Neural-network predictions for possibly hypothetical materials.

ML-HSE06 hybrid DFT run on SiO2 [C2], (100) surface, from the bulk band edges finished: ionisation energy = 10.38 eV
ML-r²SCAN+rVV10 run on NaZnBi(100) slab [Pnma] finished: surface formation energy = 0.44 J/m²
an ML model of a learned potential run on amorphous As50Ga8Te42 finished: density ρ = 5.20 g/cm^3
ML-RPBE run on SrS(110) slab [Fm-3m] finished: CO adsorption energy using the revised PBE functional of Hammer, Hansen and Nørskov = -0.24 eV
an ML model of a dielectric-dependent hybrid+SOC run on interface of β-AlInxGa1−xO3 (x = 0.25) with β-Al1.25In0.5Ga0.25O3, strained to β-In0.25Ga1.75O3 (010) (remark: this method failed a lab check) finished: VBO (first layer − the second layer) = 0.08 eV
ML-r²SCAN+rVV10 with HSE06 band edges run on AgAlSe2(110)/CoAsS(120) interface finished: VBO (film − the substrate) = -0.22 eV
ML-r2SCAN meta-GGA run on amorphous SiO2/HfO2 with an oxide layer of 75% Po and 25% Ti (remark: a learned potential made the glass; this method failed a lab check; the HfO2 is largely crystalline) finished: change in threshold voltage = -0.826 V
ML-HSE06+SOC run on GaAs0.375Sb0.625/Si0.4375Ge0.5625 on Si0.78125Ge0.21875(001) (remark: this method failed a lab check) finished: CBO (second layer − the first layer) = -0.15 eV
ML-HSE06 hybrid DFT run on GaTiAsO6(11-24) slab [P-31c], from the bulk band edges finished: ionisation energy = 8.93 eV
an ML model of a learned potential run on melt-quenched amorphous Sc2O3–SiO2–Y2O3 (50.4 mol% Sc2O3, 47.3 mol% SiO2, 2.3 mol% Y2O3) finished: density ρ = 3.43 g/cm^3
ML-r²SCAN with HSE06's shift run on amorphous Si-B-O-N (cation ratio Si:B = 87:13, N/(N+O) = 0.19) (remark: a learned potential made the glass; this method failed a lab check) finished: predicted Tauc-plot optical bandgap = 5.84 eV
ML-r²SCAN+rVV10 run on Li2Tl2GeS4 [Fmm2], (110) surface finished: surface formation energy = 0.37 J/m²
ML-r²SCAN with HSE06's shift run on amorphous Ga20Ge19Te43Se18 (remark: a learned potential made the glass; this method failed a lab check) finished: predicted Tauc-plot optical bandgap = 0.80 eV
ML-r2SCAN meta-GGA run on Ga [I4/mmm], dilute limit of Al doping finished: solution energy relative to the elemental solute = 0.26 eV
ML-r²SCAN+rVV10 run on melt-quenched amorphous Ca0.36Al0.34B0.3O1.19N0.09 (remark: a learned potential made the glass) finished: Young modulus = 77 GPa
ML-r²SCAN+D4 run on Ba3Fe4Zn2As4P2(001) slab [I-4m2] finished: surface formation energy = 0.77 J/m²
ML-HSE06 hybrid DFT run on InHf2V2N3 [Cm] finished: predicted bandgap energy = 0.00 eV
ML-r2SCAN meta-GGA run on Li4MnFePd6 [I-4] finished: free-carrier plasma frequency = 3.90 eV
ML-r²SCAN with HSE06 band edges run on Rb2NaScF6 [Fm-3m], Na vacancy (remark: further charges may be stable) finished: acceptor level (−/0) above Ev = 2.23 eV
ML-r2SCAN meta-GGA run on largely disordered NbBi on amorphous HfO2, interfacial oxygen 7 nm⁻² (remark: a learned potential made the glass; this method failed a lab check) finished: effective workfunction Φ_eff = 4.42 eV
ML-DD-RSH-CAM run on ZrS3 [P21/m], S-site F (remark: further charges may be stable) finished: donor level (0/+) above Ev = 2.16 eV
ML-r2SCAN meta-GGA run on AgNb on amorphous HfSiO4 (remark: a learned potential made the glass; this method failed a lab check) finished: effective workfunction Φ_eff = 4.05 eV
ML-HSE06+SOC run on interface of GaSb with In0.1875Al0.625Ga0.1875As0.25Sb0.75, strained to InAs (001) (remark: this method failed a lab check) finished: VBO (first layer − the second layer) = 0.40 eV
ML-r²SCAN+rVV10 run on Cr9H21AuBr5P [Cc] finished: electron band mass = 4.5 m_0
ML-r²SCAN+U run on CrSbO4 [I41md], calculated at 300 K finished: phonon thermal conductivity of the isotopically pure crystal = 41 W/(m·K)
ML-r2SCAN meta-GGA run on BeSiB2(116) slab [I41/amd] finished: surface formation energy = 1.50 J/m²
ML-r2SCAN meta-GGA run on Ba4HfRuO8 [Cmmm] finished: bulk modulus = 116 GPa
ML-r2SCAN meta-GGA run on HgSc2O4(221) slab [Cmce] finished: ionisation energy = 6.13 eV
ML-r2SCAN meta-GGA run on CaSn(AsO4)2 [C2/m] finished: bulk modulus = 68 GPa
ML-r2SCAN meta-GGA run on melt-quenched amorphous Ta2O5–Al2O3 (58 mol% Ta2O5, 42 mol% Al2O3) (remark: a learned potential made the glass) finished: predicted Eg (with band tails) = 3.73 eV
ML-HSE06 hybrid DFT run on RbSm(CO3)2 [C2/c] (remark: 4f levels left out) finished: predicted bandgap energy = 6.15 eV
ML-r²SCAN+rVV10 with HSE06 band edges run on single-layer MoSSe (S side down) in contact with TaC(100) (remark: this method failed a lab check) finished: n-SBH = 0.18 eV